Predictions of a model fitted to DFT for known or invented materials.

ML-r²SCAN run on Ag3V2O7 (space group Imma) finished: longitudinal sound velocity = 4.2 km/s
ML-r²SCAN run on TmCuZn (space group P-62m) finished: longitudinal sound velocity = 3.8 km/s
ML-r2SCAN+rVV10 run on C26H22CuAs4O10 (space group P-1) finished: longitudinal sound velocity = 3.5 km/s
ML-r²SCAN run on La7Mg2C4N4 (space group P-3m1) finished: longitudinal sound velocity = 5.2 km/s